Estimates from a network trained on simulations for possibly hypothetical materials

Q: What does ML-r²SCAN+rVV10 give for the TiSi<sub>2</sub>(010) [Cmcm]/ThNi<sub>2</sub>(10-11) [P6/mmm] interface?
A: The d<sub>min</sub> (film–substrate) is 2.22 angstrom.

Q: What does ML-r2SCAN meta-GGA give for ZnCd<sub>2</sub>Te<sub>3</sub> in Imm2?
A: The r²SCAN energy gap without spin-orbit interaction is 1.35 eV.

Task: estimate the ML-HSE06 hybrid DFT result for K<sub>2</sub>TiO<sub>4</sub> in C2/c.
Answer: predicted band gap in the presence of spin-orbit coupling 5.03 eV

Q: What does ML-r2SCAN meta-GGA give for UEu<sub>2</sub>K<sub>4</sub>Ge<sub>4</sub>O<sub>16</sub> in P-1?
A: The magnetic polarization J is 0.320 T.

Task: estimate the ML-r2SCAN meta-GGA result for ScAuZnSb in Pmmm.
Answer: spectral extent of optical hyperbolicity 0.000 eV

Q: What does ML-r²SCAN with HSE06 band edges give for Hf2Si on diamond(110) (remark: this method failed a lab check)?
A: The p-type barrier height is 1.05 eV.

Q: What does ML-r²SCAN+rVV10 give for P42/mnm IrO2(110) on R3c BiAlO3(11-20)?
A: The dipole-induced potential shift at the interface is 0.56 eV.

Q: What does ML-r2SCAN meta-GGA give for Ga<sub>5</sub>Mg<sub>2</sub>YLi<sub>3</sub> in Cmcm?
A: The spectral extent of optical hyperbolicity is 0.000 eV.